Estimates from a network trained on simulations for materials that may not exist

Crystal  Space group  Theory  Estimated least direct gap [eV]
Cu$_6$NbOF$_{15}$  Cc  ML-HSE  4.29
Sr$_5$As$_4$  Cmce  ML-HSE  1.26
Cu$_2$SiS$_3$  P4$_2$/mnm  ML-HSE  2.37
Sc$_7$AlTe$_4$S$_8$  Fddd  ML-HSE  1.09